1. AsBaCdSbSr [Cmc2$_{1}$]: ML-r2SCAN and r2SCAN+rVV10 high-frequency dielectric constant ε$_{∞}$ 9.7
2. CInO$_{3}$ [P-1], at a temperature of 300 K: ML-r²SCAN isotope-pure lattice thermal conductivity (LTC) 2.78 W m-1 K-1
3. Fe$_{6}$Ti$_{5}$W [Cmmm]: ML-r²SCAN E$_{form}$ -0.12 eV/atom
4. amorphous Y83W17 oxide: ML-r2SCAN+rVV10 (remark: a learned potential made the glass) formation energy relative to the pure elements -3.53 eV/atom
5. film of P6$_{2}$22 CrSi$_{2}$(10-10) on F-43m YNiSb(110): ML-r2SCAN+rVV10 with HSE06 band edges VBM of CrSi$_{2}$ relative to YNiSb -0.15 eV
6. Be$_{3}$Pb$_{3}$Rh$_{2}$S$_{8}$ [C2/m]: ML-HSE predicted band gap E$_{g}$ 1.19 eV
7. Al$_{6}$B$_{18}$RhZn$_{2}$ [Cm]: ML-r2SCAN+rVV10 bulk modulus B$_{0}$ 181 GPa
8. AgIn3As2Te2 [P-4m2], at 300 K: ML-r2SCAN+rVV10 isotope-pure lattice thermal conductivity (LTC) 2.16 W m-1 K-1
9. Mg2NiSi8 [P4/mmm]: ML-r²SCAN free-carrier plasma frequency 5.80 eV
10. Cl$_{7}$GaS [Pc], (010) surface: ML-r²SCAN specific surface energy 0.04 J/m²
11. In$_{2}$O$_{3}$–Ta$_{2}$O$_{5}$–GeO$_{2}$ glass (58.3 mol% In$_{2}$O$_{3}$, 26.9 mol% Ta$_{2}$O$_{5}$, 14.8 mol% GeO$_{2}$): ML-r2SCAN+rVV10 (remark: a learned potential made the glass) formation energy relative to the pure elements -2.24 eV/atom
12. Au$_{3}$CaIn$_{2}$ [P6/mmm]: ML-r²SCAN free-carrier plasma frequency 5.84 eV